Neural-network predictions for real and hypothetical materials

- (10-14) TlHoS2 surface [R-3m, no. 166]: ML-r2SCAN+rVV10 mean of the two principal surface stresses (tension positive) 0.47 N/m
- (10-10) Li4Ni surface [P6_3/mmc, no. 194]: ML-DFT-r2SCAN mean of the two principal surface stresses (tension positive) 0.49 N/m